| Compound | Symmetry | Functional | Result |
|---|---|---|---|
| HfAgAu4 | C2/m | ML-DFT-r2SCAN | interband ε2 (5 eV) 9 |
| Rb9Na2Al8H35 | C2 | ML-DFT-r2SCAN | electron density of states mass 1.1 m_e |